Every entry in this file is a machine-learned estimate of what the listed functional would return, not a calculated or measured result. Some random noise has been added.

[ML-DFT (r2SCAN)] The relaxed work of separation (impurity left on the energetically preferred surface) for RuAl(110) on VC(110) with 11.0 atoms/nm² of S trapped beneath the film (remark: not checked against measurements) is 1.1 J m-2.
In the ML-hybrid DFT (HSE06) description of W on Ge's site next to interstitial Ru in diamond-cubic Ge (Fd-3m), the binding energy (positive if they attract) (between neutral defects) is 2.0 eV.
Turning to TiN(001) on ZnTiO3(10-14) with N at 4.4 atoms per nm² between them (remark: not checked against measurements), the ML-DFT (r2SCAN) relaxed work of separation (cost per unit area of detaching the film, with the impurity on the more favourable face) amounts to 0.9 J m-2.
The entry for a single Zn atom replacing Si where amorphous SiO2 meets Si(001) (remark: an idealized interface; a learned potential made the glass) records the ML-DFT (r2SCAN) best-site segregation energy as 0.16 eV.
